Estimates from a network trained on simulations for known or invented materials:

We ran ML-r2SCAN+rVV10 with HSE06 band edges on a monoclinic Ga$_{2}$O$_{3}$(100)/chalcopyrite AgAlTe$_{2}$(110) junction and found that its E$_{v}$(film) - E$_{v}$(substrate) is -3.09 eV.
When the a-Lu$_{0.8}$Hf$_{0.2}$O$_{1.6}$/4H-SiC interface is calculated with ML-r2SCAN with hybrid band edges (remark: a learned potential made the glass; this method failed a lab check), the E$_{c}$(insulator) - E$_{c}$(semiconductor) is 0.19 eV.